# A fitted model's guesses for possibly hypothetical materials

ML-r2SCAN with HSE06 band edges run on Mg2SnSiP4 (I-4), O on P's site, in the growth that favours it most (remark: further charges may be stable) finished: formation energy with Fermi level in mid gap = 2.32 eV